# Approximate values from a learned model for possibly hypothetical materials

At the ML-r2SCAN level, W0.75In0.1P0.15 metallic glass (remark: a learned potential made the glass) shows an energy of formation of 0.31 eV atom⁻¹.